Surrogate-model predictions

Task: estimate the ML-predicted r2SCAN+rVV10 result for Pm-3m ThTe(111) on Pm-3m ZrIr3(100).
Answer: W_sep 4.14 J m-2

Q: What does ML-predicted r2SCAN+rVV10 give for a film of Ti(10-11) (P6_3/mmc) on Al(100) (Fm-3m)?
A: The W_sep is 3.99 J m-2.